Machine-learning estimates for known or invented materials:

- monoclinic Mg12 Ni3 Ru6 Sn5 Sr2 in C2/m: ML-DFT (r2SCAN) G 41 GPa